Values estimated by a neural network (not calculations):

ML-HSE06 + spin-orbit coupling run on Si0.15625Ge0.71875Sn0.125–AlAs0.4375P0.5625 heterointerface, pseudomorphic on Al0.6875Ga0.3125P(001) (remark: this method failed a lab check) finished: hole barrier from the first layer into the second layer = 1.7 eV
ML-r2SCAN+rVV10 run on HgBeSe2 in P-4m2, #115 finished: electron effective mass = 0.13 m_0
ML-r2SCAN run on CuInAl4S8 in Fd-3m, #227 (remark: without LO-TO splitting) finished: maximum zone-center phonon frequency (no LO-TO splitting) = 445 cm⁻¹
ML-r2SCAN+rVV10, quasi-harmonic to first order run on BaSiAs2 in I-42d, #122 finished: average linear CTE at 300 K (r2SCAN) = 12 ppm/°C
ML-r2SCAN+rVV10 run on a-Sn24.6Ge6.6W1.6O67.2 (remark: a learned potential made the glass) finished: formation energy = -1.7 eV per atom
ML-r2SCAN run on Ba12SbPd2Pt2Se in Pm, #6 finished: shear modulus = 8 GPa
ML-r2SCAN+rVV10 with HSE06 band edges run on monolayer PtTe2 on Zn(0001) (remark: this method failed a lab check) finished: Schottky barrier height for electrons = 0.6 eV
ML-HSE06 run on AgGaSnTe4 in I-4 finished: estimated band-gap energy = 1.2 eV
ML-r2SCAN run on barium pyroarsenate in Cmc21, #36, (100) face finished: surface energy σ = 0.5 J/m^2
ML-r2SCAN run on Ba2PdBi2 in C2/m, (010) surface finished: WF = 3.3 eV
ML-r2SCAN+rVV10 with HSE06 band edges run on Fm-3m Rb2O(111) on F-43m AlP(110) finished: hole barrier from the film into the substrate = 1.4 eV
ML-HSE06 run on LiLaSn in P63mc finished: estimated band-gap energy = 0.0 eV